Estimates from a network trained on simulations for known or invented materials

ML-DFT-r2SCAN predicts that Ta2In (I4/mmm) has a L* of 76.7.
ML-DFT-r2SCAN gives ScZn32CoPd9 (R3m) a L* of 83.6.
ML-DFT-r2SCAN gives Sm3YO (Pm-3m) a L* of 82.3.
ML-DFT-r2SCAN predicts that Ta2PtGa2Al3 (P-4m2) has a L* of 74.5.